Task: estimate the ML-r2SCAN result for Sr and As on each other's sites in Sr5As2 [C2/c] (charge: 0).
Answer: defect formation energy E_form of a closely spaced antisite pair 3.48 eV

Task: estimate the ML-r2SCAN result for paired Te-on-Ga and Ga-on-Te antisites in ordered GaTe0.5S0.5 [P3m1, no. 156] (charge: 0).
Answer: defect formation energy E_form of a closely spaced antisite pair 3.20 eV

Task: estimate the ML-r²SCAN+U result for paired Cr-on-Ni and Ni-on-Cr antisites in CrNi2O5 [I41/amd, no. 141] (charge: 0).
Answer: defect formation energy E_form of a closely spaced antisite pair 1.79 eV

Q: What does ML-r2SCAN give for Al and Hf on each other's sites in Hf3Mn8Al [R3m] (charge: 0)?
A: The defect formation energy E_form of a closely spaced antisite pair is 0.49 eV.

Q: What does ML-r²SCAN+U give for paired Fe-on-Cd and Cd-on-Fe antisites in CdFe2P2S8 [P1, no. 1] (charge: 0)?
A: The defect formation energy E_form of a closely spaced antisite pair is 0.22 eV.

Q: What does ML-r2SCAN give for Pd and Si on each other's sites in Rb6PdSi2 [R-3m] (charge: 0)?
A: The defect formation energy E_form of a closely spaced antisite pair is 0.87 eV.

Q: What does ML-r2SCAN give for paired Sn-on-Sr and Sr-on-Sn antisites in SrSnO3 (strontium tin oxide) [I4/mcm, no. 140] (charge: 0)?
A: The defect formation energy E_form of a closely spaced antisite pair is 4.61 eV.

Task: estimate the ML-r2SCAN result for Ga and Ti on each other's sites in Ti3GaC4 [Pm-3m] (charge: 0).
Answer: defect formation energy E_form of a closely spaced antisite pair 1.15 eV

Task: estimate the ML-r²SCAN+U result for paired Sc-on-V and V-on-Sc antisites in V2Sc2O7 [Fd-3m, no. 227] (charge: 0).
Answer: defect formation energy E_form of a closely spaced antisite pair 1.16 eV

Task: estimate the ML-r2SCAN result for paired Ga-on-La and La-on-Ga antisites in Ga4MnLa4Ge3 [Pmm2, no. 25] (charge: 0).
Answer: defect formation energy E_form of a closely spaced antisite pair 3.07 eV

Q: What does ML-r2SCAN give for paired C-on-Y and Y-on-C antisites in FeYC [P21/c, no. 14] (charge: 0)?
A: The defect formation energy E_form of a closely spaced antisite pair is 7.50 eV.

Task: estimate the ML-r2SCAN result for Si and Ru on each other's sites in K2RuSi3O9 [P63/m] (charge: 0).
Answer: defect formation energy E_form of a closely spaced antisite pair 2.45 eV

Task: estimate the ML-r²SCAN+U result for paired Ge-on-Bi and Bi-on-Ge antisites in TiGe6Bi6O22 [P-3m1, no. 164] (charge: 0).
Answer: defect formation energy E_form of a closely spaced antisite pair 2.16 eV

Task: estimate the ML-r2SCAN result for paired Co-on-Sn and Sn-on-Co antisites in Co2Sn4O [Fd-3m, no. 227] (charge: 0).
Answer: defect formation energy E_form of a closely spaced antisite pair 2.27 eV

Q: What does ML-r2SCAN give for paired La-on-Al and Al-on-La antisites in LaAlO3 (lanthanum aluminum oxide) [Pnma, no. 62] (charge: 0)?
A: The defect formation energy E_form of a closely spaced antisite pair is 7.99 eV.

Task: estimate the ML-r²SCAN+rVV10 result for paired As-on-Te and Te-on-As antisites in Ba4AsNTe [Cmcm, no. 63] (charge: 0).
Answer: defect formation energy E_form of a closely spaced antisite pair 0.03 eV

Task: estimate the ML-r²SCAN+rVV10 result for paired Ce-on-Sr and Sr-on-Ce antisites in CeSr2S4 [Pbam, no. 55] (charge: 0).
Answer: defect formation energy E_form of a closely spaced antisite pair 0.59 eV

Task: estimate the ML-r2SCAN result for Ge and Al on each other's sites in Zr4AlGeC2 [P-6m2] (charge: 0).
Answer: defect formation energy E_form of a closely spaced antisite pair 0.68 eV

Task: estimate the ML-r2SCAN result for Au and V on each other's sites in Pr2V6Au3 [P-62m] (charge: 0).
Answer: defect formation energy E_form of a closely spaced antisite pair 0.43 eV

Task: estimate the ML-r2SCAN result for paired Ga-on-Sn and Sn-on-Ga antisites in SnGaNi [P4/nmm, no. 129] (charge: 0).
Answer: defect formation energy E_form of a closely spaced antisite pair 0.42 eV

Q: What does ML-r2SCAN give for paired Lu-on-Y and Y-on-Lu antisites in YLu3O6 [R-3, no. 148] (charge: 0)?
A: The defect formation energy E_form of a closely spaced antisite pair is 0.10 eV.

Q: What does ML-r2SCAN give for paired Pb-on-Te and Te-on-Pb antisites in Bi2PbTe4 [R-3m, no. 166] (charge: 0)?
A: The defect formation energy E_form of a closely spaced antisite pair is 1.83 eV.

Q: What does ML-r2SCAN give for paired Ru-on-B and B-on-Ru antisites in RuTiB3 [R-3m, no. 166] (charge: 0)?
A: The defect formation energy E_form of a closely spaced antisite pair is 3.94 eV.

Task: estimate the ML-r2SCAN result for paired Ni-on-Fe and Fe-on-Ni antisites in Pt2NiFe [Pmmm, no. 47] (charge: 0).
Answer: defect formation energy E_form of a closely spaced antisite pair 0.13 eV

Q: What does ML-r2SCAN give for paired Si-on-Ta and Ta-on-Si antisites in TaSi2 (tantalum disilicide) [P6422, no. 181] (charge: 0)?
A: The defect formation energy E_form of a closely spaced antisite pair is 4.94 eV.

Q: What does ML-r²SCAN+U give for paired Mg-on-In and In-on-Mg antisites in CrInMgO4 [P4122, no. 91] (charge: 0)?
A: The defect formation energy E_form of a closely spaced antisite pair is 0.18 eV.

Q: What does ML-r2SCAN give for paired Ga-on-Ge and Ge-on-Ga antisites in Ga5Ge3 [Cmcm, no. 63] (charge: 0)?
A: The defect formation energy E_form of a closely spaced antisite pair is 0.02 eV.

Task: estimate the ML-r2SCAN result for paired Nb-on-Si and Si-on-Nb antisites in SiNb3O6 [R-3, no. 148] (charge: 0).
Answer: defect formation energy E_form of a closely spaced antisite pair 3.16 eV

Q: What does ML-r²SCAN+rVV10 give for La and Y on each other's sites in Y3LaSb2 [Ibam] (charge: 0)?
A: The defect formation energy E_form of a closely spaced antisite pair is 0.02 eV.

Q: What does ML-r2SCAN give for paired Co-on-Fe and Fe-on-Co antisites in Co3FeY2 [P4332, no. 212] (charge: 0)?
A: The defect formation energy E_form of a closely spaced antisite pair is 0.17 eV.

Task: estimate the ML-r2SCAN result for B and Li on each other's sites in Li3B [Pnma] (charge: 0).
Answer: defect formation energy E_form of a closely spaced antisite pair 2.57 eV

Q: What does ML-r2SCAN give for paired Ge-on-Sn and Sn-on-Ge antisites in Sn6Ge [P21, no. 4] (charge: 0)?
A: The defect formation energy E_form of a closely spaced antisite pair is -0.14 eV.